Estimated by a model fitted to DFT

estimated r²SCAN+rVV10 predicts that P63/mmc Ru(0001) on F-43m AlAs(110) (remark: this method failed a lab check: work of separation) has a work of separation of 2.55 J/m².

estimated r²SCAN+rVV10 predicts that a P63/mmc cobalt(10-10)/P-6m2 gallium selenide (0001) junction (remark: this method failed a lab check: work of separation) has a work of separation of 0.63 J/m².

estimated r²SCAN+rVV10 predicts that an I4/mmm indium(001)/P-3m1 silicon ditelluride (01-11) junction has a work of separation of 0.68 J/m².

estimated r²SCAN+rVV10 predicts that a Fm-3m yttrium antimonide (100)/Fm-3m silver(111) junction has a work of separation of 1.3 J/m².

estimated r²SCAN+rVV10 gives Fddd TiSi2(010) on I41md TaAs(103) a work of separation of 2.08 J/m².

estimated r²SCAN+rVV10 gives P42/mnm TiO2(101) on P42/m La2Pd2O5(100) a work of separation of 1.56 J/m².

estimated r²SCAN+rVV10 gives an Im-3m tungsten(110)/R-3 ZnPtF6(01-12) junction (remark: this method failed a lab check: work of separation) a work of separation of 1.68 J/m².

estimated r²SCAN+rVV10 gives P6/mmm YbSi2(10-11) on P-421c Pd4Se(110) a work of separation of 3.66 J/m².

estimated r²SCAN+rVV10 gives a Pnma yttrium fluoride (010)/Fm-3m lead sulfide (100) junction a work of separation of 0.33 J/m².

estimated r²SCAN+rVV10 predicts that a R-3m PtTe(0001)/I41/amd hafnium silicate (101) junction (remark: this method failed a lab check: work of separation) has a work of separation of 0.61 J/m².

estimated r²SCAN+rVV10 gives a Fm-3m copper(110)/P4/mbm V3B2(110) junction a work of separation of 4.41 J/m².

estimated r²SCAN+rVV10 gives a R-3c nickel carbide (11-23)/Pm-3m cobalt aluminide (110) junction a work of separation of 4.18 J/m².

estimated r²SCAN+rVV10 predicts that a Pm-3m TiIr3(100)/Im-3m lithium(110) junction has a work of separation of 3.26 J/m².

estimated r²SCAN+rVV10 predicts that Cmcm Pd3Te2(010) on P-3m1 BaMg2As2(0001) (remark: this method failed a lab check: work of separation) has a work of separation of 1.36 J/m².

estimated r²SCAN+rVV10 gives a Fm-3m thorium(100)/Pa-3 magnesium ditelluride (100) junction (remark: this method failed a lab check: work of separation) a work of separation of 2.2 J/m².

estimated r²SCAN+rVV10 gives an I4/mmm strontium peroxide (001)/R-3m barium hexafluoronickelate(IV) (11-20) junction a work of separation of 0.67 J/m².

estimated r²SCAN+rVV10 gives P-3m1 TiTe2(0001) on P-3m1 BaMg2Bi2(0001) (remark: this method failed a lab check: work of separation) a work of separation of 0.44 J/m².

estimated r²SCAN+rVV10 gives a R-3m bismuth(0001)/P4/nmm calcium hydride chloride (001) junction (remark: this method failed a lab check: work of separation) a work of separation of 0.24 J/m².

estimated r²SCAN+rVV10 gives P-3m1 Ag2F(01-11) on P63/mmc Zr(0001) a work of separation of 3.72 J/m².

estimated r²SCAN+rVV10 gives P63/mmc V2AlC(0001) on Pnma LaGaO3(110) (remark: this method failed a lab check: work of separation) a work of separation of 2.98 J/m².

estimated r²SCAN+rVV10 predicts that the antimony(0001)/rutile-structured magnesium fluoride (110) interface (remark: this method failed a lab check: a work of adhesion's change between two substrates) has a work of separation of 0.25 J/m².

estimated r²SCAN+rVV10 predicts that a Pm-3m ScRh3(111)/Fm-3m rubidium selenide (111) junction (remark: this method failed a lab check: work of separation) has a work of separation of 0.86 J/m².

estimated r²SCAN+rVV10 gives an I41/a strontium molybdate (001)/I-42m silver zinc tin sulfide (001) junction a work of separation of 0.55 J/m².

estimated r²SCAN+rVV10 predicts that P42/mnm CoGa3(001) on F-43m InAs(100) (remark: this method failed a lab check: work of separation) has a work of separation of 2.14 J/m².

estimated r²SCAN+rVV10 predicts that a Pm-3m CoGa(110)/Fm-3m lithium sulfide (111) junction (remark: this method failed a lab check: work of separation) has a work of separation of 0.49 J/m².

estimated r²SCAN+rVV10 gives a Fm-3m silver(110)/Pm-3m YPd3(110) junction a work of separation of 3.25 J/m².

estimated r²SCAN+rVV10 gives R-3c LaAlO3(01-12) on P-31m BaSb2O6(10-12) a work of separation of 2.27 J/m².

estimated r²SCAN+rVV10 predicts that a P4/mmm TaRu(111)/I-42d silver gallium selenide (110) junction (remark: this method failed a lab check: work of separation) has a work of separation of 2.54 J/m².

estimated r²SCAN+rVV10 predicts that a Fdd2 gold(III) oxide (110)/Fm-3m ceria(110) junction has a work of separation of 2.14 J/m².

estimated r²SCAN+rVV10 gives a Pnma titanium monosilicide (001)/Fm-3m nickel(110) junction a work of separation of 4.11 J/m².

estimated r²SCAN+rVV10 predicts that a P4/mmm CoPt(100)/F-43m gallium nitride (110) junction (remark: this method failed a lab check: work of separation) has a work of separation of 2.4 J/m².

estimated r²SCAN+rVV10 predicts that a R-3c LaCuO3(10-14)/C2/m barium bismuthate (111) junction (remark: this method failed a lab check: work of separation) has a work of separation of 1.16 J/m².